# Approximate values from a learned model

## CsBeF3 in R-3m, (0001) surface, from the bulk band edges
ML-r²SCAN results
electron affinity: -0.50 eV

## Ag2Y2TeS3 in C2, (110) surface, from the bulk band edges
ML-HSE06 results
electron affinity: 3.81 eV

## ZrCu$_2$O$_3$ in R$\bar{3}$, rhombohedral, (0001) slab, from the bulk band edges
ML-r²SCAN results
electron affinity: 3.11 eV

## ZrHf$_2$Sr$_3$N$_6$ in C2/m, monoclinic, (111) slab, from the bulk band edges
ML-r²SCAN results
electron affinity: 1.97 eV